Machine-learning estimates, not calculations

At the surrogate r2SCAN+rVV10 level, a film of TaN(100) (Fm-3m) on HoTe(100) (Fm-3m) shows a work of separation of 1.3 J/m^2. At the surrogate r2SCAN+rVV10 level, P-3m1 MgI2(0001) on R-3m KErS2(0001) shows a work of separation of 0.19 J/m^2. At the surrogate r2SCAN+rVV10 level, a film of Sr2Nb5O9(001) (P4/mmm) on SnSe(010) (Cmcm) (remark: this method failed a lab check: work of separation) shows a work of separation of 1.01 J/m^2. According to surrogate r2SCAN+rVV10, a film of BeO(10-10) (P63mc) on CaGa4O7(100) (C2/c) has a work of separation of 1.77 J/m^2. According to surrogate r2SCAN+rVV10, a film of V3Ge(100) (Pm-3n) on Ca2Ta2O7(100) (Fd-3m) (remark: this method failed a lab check: work of separation) has a work of separation of 1.37 J/m^2. At the surrogate r2SCAN+rVV10 level, a film of Ru7B3(11-20) (P63mc) on AlTaO4(010) (Pbcn) (remark: this method failed a lab check: work of separation) shows a work of separation of 1.81 J/m^2. According to surrogate r2SCAN+rVV10, a film of YB2(10-11) (P6/mmm) on Nb2GaC(0001) (P63/mmc) has a work of separation of 3.74 J/m^2. According to surrogate r2SCAN+rVV10, Ir(001) bonded to Y-terminated YB2(0001) (remark: this method has passed no lab check, and failed one on pairs that react) has a work of separation of 5.28 J/m^2. At the surrogate r2SCAN+rVV10 level, Pnma TlAgTe(100) on R-3m RbSmO2(10-14) shows a work of separation of 0.57 J/m^2. According to surrogate r2SCAN+rVV10, a film of MoSe2(0001) (P63/mmc) on BeTe(100) (F-43m) has a work of separation of 0.31 J/m^2. At the surrogate r2SCAN+rVV10 level, a film of Mo(100) (Im-3m) on GaN(10-10) (P63mc) (remark: this method failed a lab check: work of separation) shows a work of separation of 2.95 J/m^2. According to surrogate r2SCAN+rVV10, a film of MoB(001) (I41/amd) on Li(100) (Im-3m) has a work of separation of 2.11 J/m^2. According to surrogate r2SCAN+rVV10, a film of CoSb3(110) (Im-3) on InAs(110) (F-43m) has a work of separation of 1.23 J/m^2. According to surrogate r2SCAN+rVV10, a film of MoC(10-11) (P-6m2) on TbMg(100) (Pm-3m) has a work of separation of 3.42 J/m^2. At the surrogate r2SCAN+rVV10 level, a film of NdOBr(001) (P4/nmm) on NdScO3(101) (Pnma) shows a work of separation of 0.58 J/m^2. At the surrogate r2SCAN+rVV10 level, a film of Ti(10-11) (P63/mmc) on Pd3B(001) (Pnma) shows a work of separation of 4.34 J/m^2.